Surrogate-model predictions

Compound  Functional  Remark  Interfacial work of separation [J/m^2]
P-6m2 LiPd(10-11)/Pnma Co$_2$Si(001) interface  surrogate r2SCAN+rVV10  -  3.09
Fm-3m Co(111) on C2/m TiO(20-1)  surrogate r2SCAN+rVV10  -  3.51
AgMg(110) on a fluorite-type PbF$_2$(111) substrate  surrogate r2SCAN+rVV10  this method failed a lab check: a work of adhesion's change between two substrates  0.98
P6$_3$/mmc Ta$_2$GaC(0001)/Fm-3m YB$_{12}$(111) interface  surrogate r2SCAN+rVV10  -  8.09
P6/mmm MgB2(10-10) on P-4m2 Ga2AsP(100) [zincblende (110)]  surrogate r2SCAN+rVV10  this method failed a lab check: work of separation  2.36
C2/c SnNb$_2$O$_6$(100)/P6$_3$mc AlN(11-20) interface  surrogate r2SCAN+rVV10  -  1.23
I4/mmm NbPd$_3$(001)/Fd-3m LaRh$_2$(111) interface  surrogate r2SCAN+rVV10  -  3.37
Fm-3m Co(111)/R-3m RbPrSe$_2$(10-11) interface  surrogate r2SCAN+rVV10  this method failed a lab check: work of separation  0.96
Sc(0001) on TaC(110) (rock salt structure)  surrogate r2SCAN+rVV10  this method has passed no lab check, and failed one on pairs that react  5.03
C2/m NbAs$_2$(001)/Fm-3m NdTe(100) interface  surrogate r2SCAN+rVV10  -  2
hexagonal NbAu2(10-10)/cubic Cs2PtCl6(111)  surrogate r2SCAN+rVV10  this method failed a lab check: work of separation  1.61
Pnnm PtGe$_2$(110)/P6$_3$/mmc Tl(10-10) interface  surrogate r2SCAN+rVV10  -  1.02
Pnma SrRuO3(100) on Pm-3m VIr3(110)  surrogate r2SCAN+rVV10  -  3.59
Ir(111) on a CrB-type YSi(111) substrate  surrogate r2SCAN+rVV10  this method has passed no lab check, and failed one on pairs that react  3.98
Pt3Sn(111) on AlF3(11−20) (rhombohedral trifluoride structure)  surrogate r2SCAN+rVV10  this method failed a lab check: a work of adhesion's change between two substrates  0.33
Fm-3m Rh(110)/P6$_3$/mmc WS$_2$(0001) interface  surrogate r2SCAN+rVV10  this method failed a lab check: work of separation  1.67